ML-r2SCAN predicts that a-Si–Ti–Al–O–N (28.1 at.% Si, 4.2 at.% Ti, 2.8 at.% Al, 57.1 at.% O and 7.8 at.% N) (remark: a learned potential made the glass) has a formation energy of -2.68 eV/atom.

ML-r2SCAN gives a-La–Si–Al–O–N (18.7 at.% La, 17.5 at.% Si, 3.6 at.% Al, 43.3 at.% O and 16.8 at.% N) (remark: a learned potential made the glass) a formation energy of -2.79 eV/atom.